Machine-learning estimates, not calculations

## monoclinic gallium(III) oxide, Na-Mo pair (Na_i–Mo_Ga)
ML-estimated HSE06 hybrid DFT results
binding energy Eb for neutral defects (energy released on pairing): 0.09 eV